Values estimated by a neural network for possibly hypothetical materials (not first-principles results):

[an ML model of a learned potential] glassy Ga₁₃Ge₂₈S₅₉: ρ_mass = 3.2 g/cc
[ML-r²SCAN+rVV10] bilayer of ZnI₂ (remark: this method failed a lab check): reversible work of separation per unit interface area = 0.19 J/m²
[ML-r²SCAN+U] orthorhombic Cl1 Li2 Mn3 Mo6 O24 (space group #35): formation energy from the elements = -1.9 eV/atom
[ML-HSE06 + SOC] Cd₀.₉₃₇₅Mg₀.₀₆₂₅Se₀.₂₅Te₀.₇₅/Cd₀.₇₅Mg₀.₂₅Te grown on CdTe(001) (remark: this method failed a lab check): electron barrier from Cd₀.₉₃₇₅Mg₀.₀₆₂₅Se₀.₂₅Te₀.₇₅ into Cd₀.₇₅Mg₀.₂₅Te = 0.4 eV
[ML-r2SCAN] monoclinic Fe1 N2 Ni1 Sr6 (space group #6), (111)-oriented surface: surface energy per unit area = 0.5 J/m²
[ML-r2SCAN] hexagonal Ga1 Rh2 Y3 Zn3 (space group #189): shear modulus of elasticity = 32 GPa
[ML-r²SCAN+rVV10 with HSE06 band edges] Pm-3n Nb3Sn(111) on Ia-3 Sc2O3(110) (remark: this method failed a lab check): electron barrier height = 1.4 eV
[ML-HSE06 + SOC] Zn₀.₁₂₅Cd₀.₈₇₅Se/Zn₀.₅Mg₀.₅Se₀.₆₂₅Te₀.₃₇₅ grown on InP(001) (remark: this method failed a lab check): hole barrier from Zn₀.₁₂₅Cd₀.₈₇₅Se into Zn₀.₅Mg₀.₅Se₀.₆₂₅Te₀.₃₇₅ = -0.2 eV